Estimated by a model fitted to DFT

crystal	theory	remark	interfacial work of separation [J/m²]
scandium monogermanide (111) with a Nb2B3(010) overlayer	estimated r²SCAN+rVV10	-	3.1
LiZn(111) with a beryllium(10-11) overlayer	estimated r²SCAN+rVV10	-	1.61
niobium(110) with a PdHg(101) overlayer	estimated r²SCAN+rVV10	-	3.3
hexagonal molybdenum disulfide (0001) with a magnesium antimonide (0001) overlayer	estimated r²SCAN+rVV10	-	0.39
Ca4P2O(001) with a chromium disilicide (10-10) overlayer	estimated r²SCAN+rVV10	-	1.61
Ba2BiSbO6(10-14) with a SnF3(110) overlayer	estimated r²SCAN+rVV10	-	0.84
Cmcm Hf3AlN(021) on Fm-3m VN(100)	estimated r²SCAN+rVV10	-	3.51
Fm-3m Ir2P(100) on C2/m Ni3Sn4(100)	estimated r²SCAN+rVV10	-	4.02
platinum(001)/YB-terminated yttrium diboride (11−21) (aluminium diboride structure) interface	estimated r²SCAN+rVV10	this method has passed no lab check, and failed one on pairs that react	4.65
LiPd(10-11) with a tantalum digermanide (10-11) overlayer	estimated r²SCAN+rVV10	-	2.75
Nb3S4(10-10) with a FeAl6(001) overlayer	estimated r²SCAN+rVV10	-	1.9
Pbcn Mo2C(101) on Pm-3m SmRh(100)	estimated r²SCAN+rVV10	-	4.4
TiRu(100) with a platinum(111) overlayer	estimated r²SCAN+rVV10	-	5.89
cerium(001)/TiAl-terminated Ti3AlN(111) (antiperovskite structure) interface	estimated r²SCAN+rVV10	this method has passed no lab check, and failed one on pairs that react	2.82
Ga(010) on Ca-ended CaTiO3(010) (orthorhombic perovskite structure)	estimated r²SCAN+rVV10	this method failed a lab check: a work of adhesion's change between two substrates	0.88
zirconium pentatelluride (021) with a Nb4O5(100) overlayer	estimated r²SCAN+rVV10	-	1.63